- single-layer WSSe (S side down) supported on Ti$_{2}$CCl$_{2}$: ML-r2SCAN+rVV10 unrelaxed work of adhesion 0.3 J/m^2
- Mo$_{3}$Ga(100)/KCl(100) stack: ML-r2SCAN+rVV10 with HSE06 band edges (remark: this method failed a lab check) Schottky barrier Φ$_{n}$ 1.7 eV
- BeS(110)/PbZrO$_{3}$(100) heterointerface: ML-r2SCAN+rVV10 with HSE06 band edges valence band offset E$_{v}$(BeS) − E$_{v}$(PbZrO$_{3}$) -0.8 eV
- Fm-3m NaI(100) on Fd-3m C(111): ML-r2SCAN+rVV10 with HSE06 band edges valence band offset E$_{v}$(NaI) − E$_{v}$(C) -0.2 eV
- SnZn$_{2}$Se$_{4}$ (100) in I$\bar{4}$, tetragonal: ML-DFT (r2SCAN) ionization potential (IP) 5.9 eV
- non-crystalline Se$_{0.59}$Hf$_{0.27}$Sb$_{0.14}$: ML-r2SCAN+rVV10 (remark: a learned potential made the glass) formation energy per atom -1.1 eV/atom
- C32H22As2N4O2 in P-1: ML-r2SCAN+rVV10 estimated band gap 2.7 eV
- SrTiO$_{3}$(100)/BaSnO$_{3}$(110) heterointerface, fit 2: ML-r2SCAN+rVV10 with HSE06 band edges valence band offset E$_{v}$(SrTiO$_{3}$) − E$_{v}$(BaSnO$_{3}$) 0.6 eV